Within ML-r2SCAN, melt-quenched amorphous Si22.5Y7.7Mg6.6O63.2 (remark: a learned potential made the glass) is found to have a formation energy E_f of -3.1 eV/atom. Within ML-r2SCAN, melt-quenched amorphous Y14.1Si14.1Al8.9O62.8 (remark: a learned potential made the glass) is found to have a formation energy E_f of -3.3 eV/atom. Within ML-r2SCAN, melt-quenched amorphous Y12.9Si9.2Ta9.2Ti2.7O66 (remark: a learned potential made the glass) is found to have a formation energy E_f of -3.3 eV/atom. melt-quenched amorphous Mg15.5Y13.9Si11.4O59.2 was studied in ML-r2SCAN (remark: a learned potential made the glass), where its formation energy E_f equals -3.3 eV/atom. Within ML-r2SCAN+D3, melt-quenched amorphous AsSbS (atomic ratio As:Sb:S = 30:6:64) (remark: a learned potential made the glass) is found to have a formation energy E_f of -0.1 eV/atom. amorphous La67Si23Ti10 oxynitride with 8% N was studied in ML-r2SCAN (remark: a learned potential made the glass), where its formation energy E_f equals -3.3 eV/atom. melt-quenched amorphous Si–Y–Ta–O–N (19.1 at.% Si, 13.8 at.% Y, 5.4 at.% Ta, 40.8 at.% O and 21 at.% N) was studied in ML-r2SCAN (remark: a learned potential made the glass), where its formation energy E_f equals -2.6 eV/atom. melt-quenched amorphous La–Si–O–N (25.8 at.% La, 14.5 at.% Si, 43.6 at.% O and 16.1 at.% N) was studied in ML-r2SCAN (remark: a learned potential made the glass), where its formation energy E_f equals -2.9 eV/atom.